Estimated by a model fitted to DFT

compound, method, remark, work of separation [J/m²]
Fm-3m ThP(100) on Im-3m Fe(100), ML-estimated r2SCAN+rVV10, -, 3.64
R3m MoS2 (0001) covered by P63mc CdS (0001)A, ML-estimated r2SCAN+rVV10, -, 0.3
Pm-3m ErMg(111) on P63/mmc Ta2GaC(0001), ML-estimated r2SCAN+rVV10, -, 3.5
P-62m Pd2Si(11-21) on Pm-3m SrHg(111), ML-estimated r2SCAN+rVV10, -, 1.89
Fm-3m SrS (100) covered by Pnnm FeAs2 (101), ML-estimated r2SCAN+rVV10, -, 0.76
I4/mmm Bi2O2Te (103) covered by Pm-3m ScF3 (110), ML-estimated r2SCAN+rVV10, -, 0.55
NiAl (110) on LiTaO3 (11−20) (lithium niobate type), ML-estimated r2SCAN+rVV10, this method failed a lab check: a work of adhesion's change between two substrates, 0.95
P21/c NdPO4 (010) covered by I4/mmm In (110), ML-estimated r2SCAN+rVV10, this method failed a lab check: work of separation, 0.38
I-4 Zr3Te (100) covered by I41/amd YSi2 (001), ML-estimated r2SCAN+rVV10, -, 2.71
F-43m BAs (110) covered by Fm-3m Co2MnSi (110), ML-estimated r2SCAN+rVV10, this method failed a lab check: work of separation, 2.33
P42/nmc ZrO2 (100) covered by I-42d CuAlS2 (110), ML-estimated r2SCAN+rVV10, -, 1.74
P-3m1 Ta2C (10-10) covered by P63/mmc Be (0001), ML-estimated r2SCAN+rVV10, -, 4.52
I4/mmm Sr2ZnN2 (001) covered by P42/mnm MgF2 (101), ML-estimated r2SCAN+rVV10, -, 0.47
Fm-3m Al(110) on P4/mmm K2PtCl4(001), ML-estimated r2SCAN+rVV10, this method failed a lab check: work of separation, 0.17
Cu (111) on TaSi2 (11−21) (C40 type), ML-estimated r2SCAN+rVV10, "this method has passed no lab check, and failed one on pairs that react", 3.44
Pm-3m HoHg (111) covered by P63/mcm Zr5Ge3 (0001), ML-estimated r2SCAN+rVV10, -, 2.73
I4/mcm Ta2Si (112) covered by P63/mcm Nb5N6 (0001), ML-estimated r2SCAN+rVV10, -, 3.75
Pnma TiSi (001) covered by Fd-3m YIr2 (100), ML-estimated r2SCAN+rVV10, -, 3.68
F-43m SiC (110) covered by P-6m2 MoP (10-10), ML-estimated r2SCAN+rVV10, this method failed a lab check: work of separation, 2.79
Cd (0001) on TaC (001) (rock salt type), ML-estimated r2SCAN+rVV10, "this method has passed no lab check, and failed one on pairs that react", 1.13
Cd(0001) on SiO2(001) (α-cristobalite structure), ML-estimated r2SCAN+rVV10, this method failed a lab check: a work of adhesion's change between two substrates, 0.91
P63/mmc LiO (0001) covered by I4/mmm NbGa3 (112), ML-estimated r2SCAN+rVV10, this method failed a lab check: work of separation, 0.81
Fm-3m Co (110) covered by Fm-3m Ag (111), ML-estimated r2SCAN+rVV10, -, 2.74
Fd-3m HfW2 (110) covered by I4/mmm Gd2BiO2 (101), ML-estimated r2SCAN+rVV10, -, 2.98